Rough figures, taken from calculations and perturbed at random

approximate DFT-HSE06 predicts that B on Si's site next to C on N's site in Si2N2O [Cmc21] (remark: B_Si–C_N can rearrange into a lower defect) has an E$_b$ for neutral defects (positive = bound) of 0.66 eV.
approximate DFT-HSE06 predicts that F on O's site next to a vacancy of Be in wurtzite BeO [P63mc] has a (-1/-3) defect level above the top of the valence band of 9.11 eV.
approximate DFT-HSE06 gives Zn migration by the interstitial mechanism in Si [Fd-3m] (diamond-cubic, charge 0) an energy barrier for three-dimensional migration of 1.01 eV.
approximate DFT-HSE06 predicts that a C interstitial complexed with interstitial O in 4H-carborundum [No. 186] has an E$_b$ for C$_{\mathrm{i}}^{••}$ + O$_{\mathrm{i}}^{×}$ ⇌ (C$_{\mathrm{i}}$-O$_{\mathrm{i}}$)$^{••}$ (positive = bound) of 3.1 eV.